# Learned estimates of DFT results

| compound | space group | system | method | remark | result |
|---|---|---|---|---|---|
| RbHf6N8 | P2/m, no. 10 | - | ML-DFT (r2SCAN) | - | modulus of elasticity in shear 61 GPa |
| Mg0.625Hg0.375Se/Ga0.75Al0.25Sb, pseudomorphic on InP(001) | - | - | ML-HSE06+SOC | this method failed a lab check | conduction band offset of the second layer with respect to the first layer 0.84 eV |
| ZnAu | P-3m1, no. 164 | neutral Au vacancy, Au-rich | ML-DFT (r2SCAN) | - | defect formation energy 0.53 eV |
| single-layer GaSe contacted by Pt3Sn (111) | - | - | ML-r²SCAN+rVV10 with HSE06 band edges | this method failed a lab check | φBn 1.11 eV |